{"compound": "cubic SnHfGa2(110) slab", "space_group": "Fm-3m", "method": "ML-r2SCAN meta-GGA", "work function φ [eV]": 4.25}
{"compound": "melt-quenched amorphous Nb19.3B7P4.3O69.4", "method": "ML-r2SCAN with HSE06's shift", "remark": "a learned potential made the glass; this method failed a lab check", "estimated Tauc gap [eV]": 4.26}
{"compound": "Ca3AsI3", "space_group": "I4132", "method": "ML-r2SCAN+rVV10", "effective mass of electrons [m₀]": 0.58}
{"compound": "P-421m BaSe3(001) on F-43m ZnTe(100)", "method": "ML-r2SCAN+rVV10 with HSE06 band edges", "valence band offset Ev(film) − Ev(substrate) [eV]": -1.01}